Surrogate-model predictions

## corundum (Al2O3), S dopant on an O site neighboring a Cl dopant on an O site
estimated HSE06 results
remark: shallow levels aren't counted
transition level above valence band (+3/+2): 1.39 eV

## wurtzite GaN, Te dopant on a N site neighboring a Be dopant on a Ga site
ML-predicted HSE06 results
remark: shallow levels aren't counted
transition level above valence band (+1/0): 0.81 eV

## zinc-blende GaAs, interstitial H atom neighboring a Ge dopant on a Ga site
estimated HSE06 results
remark: shallow levels aren't counted
transition level below conduction band (+2/0): 0.98 eV

## m-HfO2, interstitial F atom neighboring a La dopant on a Hf site
ML-estimated HSE06 results
binding energy (positive if they attract) (Fermi level at the conduction band's bottom): 0.43 eV

## cubic Y2O3 (Ia-3, no. 206), W dopant on an Y site neighboring a Ge dopant on an Y site
ML-predicted HSE06 results
binding energy (positive if they attract) (Ge_Y(-3) + W_Y(-1) → Ge_Y–W_Y(-4)): 0.57 eV

## 2H-WS2, Hf dopant on a W site neighboring an Al dopant on a W site
ML-HSE06 results
binding energy (positive if they attract) (Al_W(-1) + Hf_W(-2) → Al_W–Hf_W(-3)): -0.55 eV

## rutile TiO2, Ga dopant on a Ti site neighboring an Ag dopant on a Ti site
estimated HSE06 results
remark: shallow levels aren't counted
transition level above valence band (0/-1): 0.47 eV

## cubic BN, Zn dopant on a B site neighboring a C dopant on a N site
ML-HSE06 results
remark: shallow levels aren't counted
transition level above valence band (0/-1): 1.68 eV

## zinc-blende InP (F-43m, no. 216), W dopant on an In site neighboring a Sc dopant on an In site
ML-predicted HSE06 results
binding energy (positive if they attract) (Sc_In(0) + W_In(+1) → Sc_In–W_In(+1)): 0.06 eV

## hexagonal La2O3, diffusion of the Ni(La)-V(La) complex, doubly negative
estimated r2SCAN results
migration barrier: 1.88 eV

## c-Si, interstitial O atom neighboring substitutional Pd
surrogate HSE06 results
binding energy (positive if they attract) (Pd_Si(+1) + O_i(0) → Pd_Si–O_i(+1)): 0.36 eV

## zinc-blende GaP, diffusion of the Se(P)-V(P) complex, net charge 0
ML-predicted HSE06 results
migration barrier: 2.94 eV

## bixbyite In2O3 (Ia-3), La on In's site next to a vacancy of In
ML-predicted HSE06 results
binding energy (positive if they attract) (La_In(0) + v_In(+2) → La_In–v_In(+2)): 0.93 eV

## monoclinic ZrO2, interstitial Fe diffusion, doubly positive
ML-r2SCAN results
migration barrier: 3.09 eV

## rutile GeO2, interstitial Cr diffusion, singly positive
estimated r2SCAN results
migration barrier: 0.47 eV

## alpha-quartz SiO2 (P3221, no. 154), interstitial Fe atom neighboring a Mg dopant on a Si site
surrogate HSE06 results
remark: shallow levels aren't counted
transition level above valence band (+1/0): 2.46 eV